Machine-learning estimates, not calculations

GaN [P63mc], Zr atom at an interstitial site [+4], wurtzite
functional: surrogate HSE06
activation energy for migration: 1.7 eV

α-Al2O3, vacancy on the Al sublattice as a nearest neighbour of Fe occupying one Al site
functional: estimated HSE06
remark: shallow levels aren't counted
position of the -1/-2 level above the VBM: 1.89 eV

4H-SiC [P63mc], nearest-neighbor pair of a molybdenum atom occupying a carbon site and substitutional aluminum on the carbon sublattice
functional: surrogate HSE06
energy lowering upon pairing, Al_C(+1) + Mo_C(+2) → Al_C–Mo_C(+3): 0.15 eV

Si2N2O [Cmc21], Cl migration by the vacancy mechanism, orthorhombic, on N's site, paired with a vacancy of N, charge +3
functional: ML-estimated r2SCAN
energy barrier for diffusion (excluding formation): 4.36 eV

HfZrO4 [Pc], Lu on Zr's site next to Zn on Hf's site, an ordered alloy
functional: ML-predicted HSE06
complex binding energy, Lu_Zr(0) + Zn_Hf(+1) → Lu_Zr–Zn_Hf(+1): 0.89 eV

beta-Ga2O3 [C2/m], In substituting for Ga next to one Li atom in place of a host Ga atom
functional: ML-HSE06
remark: shallow levels aren't counted
transition level below conduction band (-1/-2): 2.55 eV

HfO2, B interstitial, q = +1, monoclinic
functional: ML-estimated r2SCAN
hopping barrier for long-range diffusion: 1.32 eV

rhombohedral LaAlO3 [R-3c], selenium at an oxygen site beside nitrogen at an oxygen site
functional: estimated HSE06
energy released by the reaction N_O(+1) + Se_O(0) → N_O–Se_O(+1): 1.17 eV

zinc-blende SiGe, S_Si substitutional defect as a nearest neighbour of Na at an interstitial site, an ordered alloy
functional: ML-predicted HSE06
binding energy (positive if they attract) (Fermi level at the conduction band's bottom): 0.64 eV

α-quartz SiO2 [P3221], substitutional Zr on the Si site immediately neighbouring Sr at a site normally held by Si
functional: estimated HSE06
remark: shallow levels aren't counted
+1/0 charge-state transition energy above the VBM: 0.97 eV

cassiterite (SnO2), interstitial N in the first coordination shell of the Mn interstitial
functional: ML-estimated HSE06
reaction energy gain for Mn_i(+1) + N_i(0) → Mn_i–N_i(+1): 1.75 eV

zinc-blende GaAs, F on As's site next to Te on As's site
functional: surrogate HSE06
complex binding energy for total charge +1: 0.59 eV

InGaZnO4 [P2/m], complex of Nb replacing an In atom and the In vacancy, an ordered alloy
functional: ML-estimated HSE06
remark: shallow levels aren't counted
position of the +2/0 level above the VBM: 0.7 eV